| crystal | method | remark | Schottky barrier height for electrons [eV] |
|---|---|---|---|
| monolayer MoSe2 on Y(10-10) | ML-r²SCAN+rVV10 with HSE06 band edges | this method failed a lab check | 0.83 |
| monolayer HfS2 on Ir(111) | ML-r²SCAN+rVV10 with HSE06 band edges | this method failed a lab check | 0.58 |
| monolayer PdS2 on TiN(100) | ML-r²SCAN+rVV10 with HSE06 band edges | this method failed a lab check | 0.55 |
| monolayer zirconium trisulfide/1T-TaS2 interface | ML-r²SCAN+rVV10 with HSE06 band edges | this method failed a lab check | 0.64 |
| monolayer α-In2Se3 (tetrahedral In down) on WSi2(110) | ML-r²SCAN+rVV10 with HSE06 band edges | this method failed a lab check | 0.15 |
| monolayer arsenene on VN(100) | ML-r²SCAN+rVV10 with HSE06 band edges | this method failed a lab check | 0.35 |
| monolayer tin diselenide/cadmium(0001) interface | ML-r²SCAN+rVV10 with HSE06 band edges | this method failed a lab check | 0.02 |
| monolayer platinum diselenide/vanadium nitride (100) interface | ML-r²SCAN+rVV10 with HSE06 band edges | this method failed a lab check | 0.52 |
| monolayer MoSi2N4/aluminum(100) interface | ML-r²SCAN+rVV10 with HSE06 band edges | this method failed a lab check | 0.65 |
| monolayer tin diselenide/antimony(01-12) interface | ML-r²SCAN+rVV10 with HSE06 band edges | this method failed a lab check | 0.13 |
| monolayer BiOCl on Mg(0001) | ML-r²SCAN+rVV10 with HSE06 band edges | this method failed a lab check | -0.46 |
| monolayer zirconium trisulfide/copper(111) interface | ML-r²SCAN+rVV10 with HSE06 band edges | this method failed a lab check | 0.15 |